Learned estimates of DFT results for materials that may not exist

Hf2Pd3Zn (space group P-3m1) by ML-r2SCAN -> imaginary part of the interband dielectric function at 0.5 eV 107
ordered SrCu₂As₁.₅P₀.₅ (space group P4̄m2) by ML-r2SCAN -> imaginary part of the interband dielectric function at 0.5 eV 54
YPd₂Ga intermetallic (space group P6₃/mmc) by ML-r2SCAN -> imaginary part of the interband dielectric function at 0.5 eV 79
Zr₂NbGa₆ intermetallic (space group P6/mmm) by ML-r2SCAN -> imaginary part of the interband dielectric function at 0.5 eV 44.6
Mg₃Cu₃Ga₈ intermetallic (space group Immm) by ML-r2SCAN -> imaginary part of the interband dielectric function at 0.5 eV 68
scandium iridium boride ScIr₃B₃ (space group P6₃/m) by ML-r2SCAN -> imaginary part of the interband dielectric function at 0.5 eV 35.2
LaInGa4 (space group P6/mmm) by ML-r2SCAN -> imaginary part of the interband dielectric function at 0.5 eV 98
La₂HfSc₂Pd₁₁ intermetallic (space group P4/mmm) by ML-r2SCAN -> imaginary part of the interband dielectric function at 0.5 eV 11.4
TiInPd₂PtAu₅ (space group P4mm) by ML-r2SCAN -> imaginary part of the interband dielectric function at 0.5 eV 70
Mg₂AgGa₈ intermetallic (space group P4/mmm) by ML-r2SCAN -> imaginary part of the interband dielectric function at 0.5 eV 158
Al₁₆Ga₃Ir₄Pd₄Au₃ (space group I4/mmm) by ML-r2SCAN -> imaginary part of the interband dielectric function at 0.5 eV 76
Ba₂Mg₆Zn intermetallic (space group C2/m) by ML-r2SCAN -> imaginary part of the interband dielectric function at 0.5 eV 93
strontium rhodium germanide SrRh₆Ge₄ (space group P6̄m2) by ML-r2SCAN -> imaginary part of the interband dielectric function at 0.5 eV 39.9
Sc₂AgGa₃ intermetallic (space group P6₃/mmc) by ML-r2SCAN -> imaginary part of the interband dielectric function at 0.5 eV 57
Hf₂CaCu₃ intermetallic (space group P4mm) by ML-r2SCAN -> imaginary part of the interband dielectric function at 0.5 eV 59
Mn2Rh2Ni2InGa (space group P-4m2) by ML-r2SCAN -> imaginary part of the interband dielectric function at 0.5 eV 23.9